Q: What does an ML model of a dielectric-dependent hybrid + SOC give for a β-(AlₓIn₁₋ₓ)₂O₃ (x = 0.75)/β-(AlₓGa₁₋ₓ)₂O₃ (x = 0.375) heterostructure, pseudomorphic on β-Al₀.₂₅In₀.₂₅Ga₁.₅O₃(2̄01) (remark: this method failed a lab check)?
A: The conduction band step from the first layer to the second layer is -0.5 eV.

Q: What does ML-PBEsol + SOC give for Hf2Ir [I4/mmm]?
A: The resistivity ρ at 300 K is 20 μΩ·cm.

Task: estimate the ML-r2SCAN+rVV10 with HSE06 band edges result for the yttrium (101̄0)/1L hafnium disulfide contact (remark: this method failed a lab check).
Answer: ΦBn 0.4 eV

Q: What does ML-DFT (r2SCAN) give for the Pt₃Sn/a-ZrO₂ interface (remark: a learned potential made the glass; this method failed a lab check)?
A: The effective gate work function φm,eff is 4.8 eV.